We used a machine-learned model to estimate what the named method would give for every value below; these are not calculations or measurements. Some random noise has been added.

For a system consisting of the Cu(111)/Mo2N(001) (anti-anatase structure) interface after the addition of Cl at a coverage of 0.40 ML (remark: this method has passed no lab check, and failed one on pairs that react), the estimated r2SCAN+rVV10 separation energy per unit area (after relaxation, impurity kept on the side that minimizes the energy) is 0.8 J/m2.
Estimated r2SCAN+rVV10 work of separation (relaxed, with the impurity staying on whichever surface gives the lower energy) for a film of Cu(111) on Sr-ended cubic perovskite-type SrMoO3(001) with C impurities at 3.8e14 cm⁻² at the interface (remark: this method has passed no lab check, and failed one on pairs that react): 1.6 J/m².
The entry for Mo(110) on TaN-ended Ta2N(11-21) (ε-Fe2N structure) with N at a coverage of 0.50 ML between them (remark: this method has passed no lab check, and failed one on pairs that react) records the estimated r2SCAN+rVV10 relaxed work of adhesion as 4.09 J/m².
Property: interfacial work of separation; system: Au(111) on rock salt-type TiN(110) with O at an areal density of 11.2 nm^-2 between them (remark: not checked against measurements); estimated r2SCAN value: 0.0 J/m².
The relaxed work of separation (impurity left on the energetically preferred surface) obtained with estimated r2SCAN for Mo(110) on Fe2P-type Pd2Si(10-11) with H at 4.7 atoms per nm² between them (remark: not checked against measurements) is 2.4 J/m2.
Q: What is the estimated r2SCAN+rVV10 work of separation for the Pt3Sn(111)-on-V-ended VB2(0001) (aluminium diboride structure) interface carrying 6.0 atoms of Al per square nanometre (remark: this method has passed no lab check, and failed one on pairs that react)? A: about 4.4 J/m².
For an interface holding S at 0.43 monolayer coverage between Co(0001) and N-ended δ-MoN-type MoN(11-20) (remark: this method has passed no lab check, and failed one on pairs that react), the relaxed film-substrate work of separation expected from estimated r2SCAN+rVV10 is 0.7 J/m².
The work of separation (relaxed separated slabs minus the joined interface, per unit area, with the impurity on its preferred side) that estimated r2SCAN assigns to the Rh(001)-on-bixbyite-type Sc2O3(110) interface carrying 7.3e14 Ti atoms per square centimetre (remark: not checked against measurements) is 2.18 J/m2.
At the estimated r2SCAN+rVV10 level, the relaxed separation work (lower of the values for leaving the impurity on the film or on the substrate) for Sc-ended aluminium diboride-type ScB2(0001) coated with Bi(0001), with 5.4 Si atoms per square nanometre at the boundary (remark: this method has passed no lab check, and failed one on pairs that react) is about 1.04 J/m2.
Estimated r2SCAN+rVV10 | the interface between Bi(0001) and NiSi(210) (MnP structure) containing S at 8.6 atoms per nm² (remark: this method has passed no lab check, and failed one on pairs that react) | work of adhesion (energy per area to part the interface into relaxed surfaces, leaving the impurity where the energy is lower) | 0.55 J/m²
Result for the Fe(110)/Al-ended γ-LiAlO2-type LiAlO2(101) interface after the addition of 0.71 ML of F (remark: this method failed a lab check: a work of adhesion's change between two substrates), estimated r2SCAN+rVV10 level, relaxed work of separation (impurity left on the energetically preferred surface): 1.0 J/m².
In estimated r2SCAN+rVV10, the relaxed work of separation (cost per unit area of detaching the film, with the impurity on the more favourable face) associated with CuAu(101) on Cu2O(111) (cuprite structure) with 6.5e14 atoms/cm² of O between them (remark: this method failed a lab check: a work of adhesion's change between two substrates) is 1.3 J/m².
Property: relaxed work of separation (cost per unit area of detaching the film, with the impurity on the more favourable face); system: the interface between Ni(111) and LaOBr(001) (matlockite structure) containing C at 1/3 monolayer coverage (remark: not checked against measurements); estimated r2SCAN value: about 0.4 J/m2.
Going by estimated r2SCAN+rVV10, the work of separation (relaxed separated slabs minus the joined interface, per unit area, with the impurity on its preferred side) for a film of Pd(001) on fluorite-type CdF2(111) with 8.0 atoms/nm² of N at the interface (remark: this method failed a lab check: a work of adhesion's change between two substrates) should be 0.6 J/m2.
Using estimated r2SCAN, we find that the impurity-modified work of separation for the Sb(0001)-on-TiSi2(001) (C54 structure) interface carrying Cl at an areal density of 5.8 nm^-2 (remark: not checked against measurements) is about 0.1 J/m².
The short answer is that the estimated r2SCAN separation energy per unit area (after relaxation, impurity kept on the side that minimizes the energy) for the Cu(111)/YB6(111) (calcium hexaboride structure) interface after the addition of 8.1 F atoms per square nanometre (remark: not checked against measurements) is 0.5 J/m².
Turning to the W(110)-on-Mo-ended Mo2B(001) (CuAl2 structure) interface carrying P at a coverage of 0.89 ML (remark: not checked against measurements), the estimated r2SCAN relaxed interfacial work of separation amounts to about 3.0 J/m².
If you need the impurity-modified work of separation for an interface holding H at a coverage of 0.90 ML between Y(0001) and β-YF3-type YF3(010) (remark: not checked against measurements), estimated r2SCAN gives 0.9 J/m².
